Estimated by a model fitted to DFT

P4/mmm MnAl(001) on Fm-3m Pt(110) by surrogate r2SCAN+rVV10 → W_sep 5.46 J m-2
Pm-3n W(110) on Im-3m Na(110) by surrogate r2SCAN+rVV10 → W_sep 1.48 J m-2
Pnma SrZrO3(010) on R-3m NaInSe2(10-14) by surrogate r2SCAN+rVV10 → W_sep 1.05 J m-2
P-421c Pd4S(110) on Pm-3m TlCl(100) by surrogate r2SCAN+rVV10 (remark: this method failed a lab check: work of separation) → W_sep 1.08 J m-2
Ta(110) on In2O3(0001) (corundum structure) by surrogate r2SCAN+rVV10 (remark: this method failed a lab check: a work of adhesion's change between two substrates) → W_sep 3.63 J m-2
P4/mmm TiAl(110) on P42/mnm ZnSb2O6(100) by surrogate r2SCAN+rVV10 (remark: this method failed a lab check: work of separation) → W_sep 3.79 J m-2
I4/mcm Hf2Si(211) on Fm-3m Cu(110) by surrogate r2SCAN+rVV10 → W_sep 3.53 J m-2
Fm-3m Pt(111) on Cmcm Fe3Al2Si4(010) by surrogate r2SCAN+rVV10 → W_sep 4.4 J m-2